Learned estimates of DFT results for real and hypothetical materials (not simulated directly).

ML-r2SCAN gives trigonal Ti2MgCAs2 (#164) a B0 of 123 GPa.

ML-r2SCAN predicts that rhombohedral Cr3TiB8 (#160) has a predicted energy band gap of 0.00 eV.